| crystal | space group | method | energy by which the lowest direct gap exceeds the band gap with the DD-r2SCANH functional [eV] |
|---|---|---|---|
| C$_{4}$H$_{9}$N$_{4}$Sb | P$\bar{1}$ | ML-DD-r2SCANH with spin-orbit coupling | 0.08 |
| La$_{2}$Ca$_{3}$SrSb$_{2}$O$_{12}$ | P1 | ML-DD-r2SCANH with spin-orbit coupling | 0.17 |
| CaB$_{2}$O$_{4}$ | P2$_{1}$ | ML-DD-r2SCANH with spin-orbit coupling | 0.11 |
| SnInLaCaI$_{8}$ | Cmcm | ML-DD-r2SCANH with spin-orbit coupling | 0.05 |
| FeGa$_{3}$P$_{4}$ | P$\bar{4}$3m | ML-DD-r2SCANH with spin-orbit coupling | 0.07 |
| Si$_{2}$Te$_{3}$ | P$\bar{1}$ | ML-DD-r2SCANH with spin-orbit coupling | 0.11 |
| P$_{2}$PoO$_{6}$ | P2$_{1}$2$_{1}$2 | ML-DD-r2SCANH with spin-orbit coupling | 0.04 |
| CdZn$_{4}$BeSrBaO$_{8}$ | P2/c | ML-DD-r2SCANH with spin-orbit coupling | 0.01 |
| CaSeO4 | P21/c | ML-DD-r2SCANH with spin-orbit coupling | 0.02 |
| YSeO4 | Cmce | ML-DD-r2SCANH with spin-orbit coupling | 0.08 |
| SrBi2O6 | P-31m | ML-DD-r2SCANH with spin-orbit coupling | 0.12 |
| CuRb$_{4}$I$_{5}$ | C2/m | ML-DD-r2SCANH with spin-orbit coupling | 0.00 |
| Sn$_{3}$Mg$_{2}$O$_{8}$ | R$\bar{3}$m | ML-DD-r2SCANH with spin-orbit coupling | 0.04 |
| In$_{3}$Cu$_{4}$Si$_{12}$Ag$_{3}$P$_{26}$ | P312 | ML-DD-r2SCANH with spin-orbit coupling | 0.05 |
| Mn$_{3}$La$_{2}$Se$_{3}$O$_{15}$ | P2$_{1}$/c | ML-DD-r2SCANH with spin-orbit coupling | 0.02 |
| CaTlI$_{3}$ | Cmcm | ML-DD-r2SCANH with spin-orbit coupling | 0.09 |